Estimated by a model fitted to DFT

Crystal & Space group & System & Functional & Migration barrier [eV] \\
\hline
InGaZnO4 & P2/m & vanadium migration by the interstitial mechanism, ordered crystalline, charge +2 & ML-predicted HSE06 hybrid DFT & 1.13 \\
θ-alumina & C2/m, #12 & interstitial tantalum diffusion, q=+5 & ML-estimated HSE06 hybrid DFT & 2.32 \\
diamond-cubic silicon & Fd$\bar{3}$m, #227 & vacancy-mediated platinum diffusion on the silicon sublattice, q=0 & ML-HSE06 hybrid DFT & 1.51 \\
fluorite-type cobalt disilicide & Fm$\bar{3}$m, #225 & vacancy-mediated oxygen diffusion on the silicon sublattice & ML-r2SCAN meta-GGA & 2.12 \\
Y3Al5O12 & Ia-3d & Sn migration by the interstitial mechanism, garnet, charge +4 & ML-predicted HSE06 hybrid DFT & 1.61 \\
bixbyite scandium oxide & Ia$\bar{3}$, #206 & vacancy-mediated lanthanum diffusion on the scandium sublattice, q=-3 & ML-r2SCAN meta-GGA & 2.93 \\
zincblende aluminum arsenide & F$\bar{4}$3m, #216 & vacancy-mediated iodine diffusion on the arsenic sublattice, q=+1 & ML-predicted r2SCAN meta-GGA & 2.84 \\
TiO2 & P42/mnm & Y migration by the vacancy mechanism, rutile, on Ti's site, paired with a vacancy of Ti, charge -5 & estimated r2SCAN meta-GGA & 2.04 \\
zircon-type ZrSiO$_{4}$ & I4$_{1}$/amd, #141 & interstitial platinum diffusion, q=0 & ML-r2SCAN meta-GGA & 0.6 \\
zincblende boron arsenide & F$\bar{4}$3m, #216 & interstitial molybdenum diffusion, q=+3 & ML-estimated HSE06 hybrid DFT & 2.71 \\
tetragonal strontium titanate & I4/mcm, #140 & vacancy-mediated arsenic diffusion on the oxygen sublattice, q=+1 & ML-predicted r2SCAN meta-GGA & 1.39 \\
SiC & F-43m & As migration by the vacancy mechanism, 3C, on C's site, paired with a vacancy of C, charge -2 & ML-estimated r2SCAN meta-GGA & 3.85 \\
monoclinic hafnium oxide & P2$_{1}$/c, #14 & vacancy-mediated iron diffusion on the hafnium sublattice, q=-5 & surrogate r2SCAN meta-GGA & 2.62 \\
AlN & P63mc & As migration by the interstitial mechanism, wurtzite, charge +1 & ML-HSE06 hybrid DFT & 1.25 \\
wurtzite zinc oxide & P6$_{3}$mc, #186 & vacancy-mediated molybdenum diffusion on the zinc sublattice, q=+2 & ML-predicted HSE06 hybrid DFT & 2.08 \\
β-gallium oxide & C2/m, #12 & interstitial carbon diffusion, q=+2 & estimated r2SCAN meta-GGA & 1.36 \\
WC-type tantalum nitride & P$\bar{6}$m2, #187 & vacancy-mediated tungsten diffusion on the nitrogen sublattice & surrogate r2SCAN meta-GGA & 4.93 \\
MgO & Fm-3m & Cu migration by the interstitial mechanism, rock-salt, charge -1 & ML-predicted r2SCAN meta-GGA & 0.87 \\
zincblende gallium arsenide & F$\bar{4}$3m, #216 & interstitial bromine diffusion, q=+3 & ML-predicted HSE06 hybrid DFT & 1.64 \\
CdTe & F-43m & Y migration by the interstitial mechanism, zinc-blende, charge +3 & surrogate HSE06 hybrid DFT & 1.05 \\
GeO2 & P42/mnm & vanadium migration by the interstitial mechanism, rutile, charge +2 & surrogate r2SCAN meta-GGA & 1.25 \\
bixbyite yttrium oxide & Ia$\bar{3}$, #206 & vacancy-mediated lithium diffusion on the yttrium sublattice, q=-5 & ML-r2SCAN meta-GGA & 1.93 \\
zincblende zinc telluride & F$\bar{4}$3m, #216 & vacancy-mediated silicon diffusion on the zinc sublattice, q=0 & ML-r2SCAN meta-GGA & 1.79 \\
bulk 2H-tungsten disulfide & P6$_{3}$/mmc, #194 & interstitial molybdenum diffusion, q=+2 & ML-predicted r2SCAN meta-GGA & 1.15 \\
rutile tin dioxide & P4$_{2}$/mnm, #136 & interstitial iron diffusion, q=+3 & ML-predicted r2SCAN meta-GGA & 0.54 \\
cuprite cuprous oxide & Pn$\bar{3}$m, #224 & interstitial nitrogen diffusion, q=-1 & ML-predicted HSE06 hybrid DFT & 1.19 \\
zircon-type hafnium silicate & I4$_{1}$/amd, #141 & interstitial iron diffusion, q=+2 & surrogate HSE06 hybrid DFT & 0.6 \\
rhombohedral lithium tantalate & R3c, #161 & interstitial sulfur diffusion, q=+2 & ML-estimated HSE06 hybrid DFT & 1.42 \\
rocksalt zirconium nitride & Fm$\bar{3}$m, #225 & vacancy-mediated copper diffusion on the nitrogen sublattice & ML-predicted r2SCAN meta-GGA & 3.79 \\
diamond-cubic carbon & Fd$\bar{3}$m, #227 & interstitial arsenic diffusion, q=0 & ML-predicted r2SCAN meta-GGA & 4.03 \\
tetragonal zirconia & P4$_{2}$/nmc, #137 & interstitial tungsten diffusion, q=+2 & ML-predicted r2SCAN meta-GGA & 2.16 \\
bulk 2H-tungsten diselenide & P6$_{3}$/mmc, #194 & interstitial antimony diffusion, q=0 & ML-predicted r2SCAN meta-GGA & 0.94 \\